Approximate values: calculated results with some random noise added.

Approximate HSE06 | substitutional Sb on the N site at the Al0.25Ga0.75N/GaN(0001) interface (2.85×10¹⁴ per cm²) | shift of the VBO and CBO (Al0.25Ga0.75N − GaN) | -0.16 eV
The entry for tetragonal PbTiO3(100) on top of tetragonal MgF2(110) records the approximate r²SCAN+rVV10 with HSE06 band edges CBO (film − the substrate) as -1.66 eV.
When an O-site vacancy (V_O) in monoclinic hafnia is treated with approximate HSE06, the trap depth Ec − Et (2+/+) is 2.19 eV.
In approximate HSE06, the metastable trap depth Ec − Et (3+/2+) associated with a substitutional N impurity at the O site paired with a substitutional N impurity at the O site (N_O–N_O) in zircon-type ZrSiO4 (remark: the host may rearrange around N_O–N_O(+3)) is 4.84 eV.
For the trap depth Ec − Et (0/−) for Nb on Mo's site next to a vacancy of S in 2H-MoS2 (P63/mmc), the approximate HSE06 value is about 1.67 eV.
Our approximate r²SCAN estimate of the formation energy of a vacancy for V_Mo-mediated Sn_Mo diffusion in molybdenum (Mo) is about 3.1 eV.
As for an interstitial H atom paired with a substitutional Ta impurity at the Hf site (H_i–Ta_Hf) in monoclinic hafnia (P21/c, No. 14), the pair binding energy for neutral defects (positive = bound) with approximate HSE06 comes out at 2.71 eV.
For the trap level Et − Ev (3+/2+) of N on O's site next to N on O's site in MgO (Fm-3m), approximate r²SCAN yields about 0.1 eV.
For an interstitial Cu atom paired with a substitutional B impurity at the Si site (Cu_i–B_Si) in alpha-quartz silicon dioxide (P3221, No. 154), approximate HSE06 gives the pair binding energy for B_Si[−] + Cu_i[+] → (B_Si-Cu_i)[0] (positive = bound) as about 1.5 eV.
The approximate HSE06 prediction for the partition energy ΔE_part (Si0.75Ge0.25 − Si) of Be incorporated on Ge or Si sites at the boundary between the Si0.75Ge0.25 layer and the underlying Si(110) (1.19×10¹⁴ per cm²) (remark: the alloy is an ordered stand-in) is -0.4 eV.
Based on approximate HSE06, the pair binding energy for Fermi level at the conduction band minimum (positive = bound) for P on Se's site next to interstitial H in 2H-WSe2 (P63/mmc) is estimated at about 0.9 eV.
If approximate HSE06 is used for a substitutional Sr impurity at the Hf site paired with a substitutional Si impurity at the Hf site (Sr_Hf–Si_Hf) in polar orthorhombic hafnia (Pca21, No. 29) (remark: the host may rearrange around Si_Hf–Sr_Hf(0)), the resulting metastable acceptor ionization energy (0/−) is about 2.10 eV.
The value we adopt for the approximate r²SCAN+rVV10 with HSE06 band edges CBO (top layer − the bottom layer) of a Sb2Te2Se/HfS3 heterobilayer is -0.1 eV.
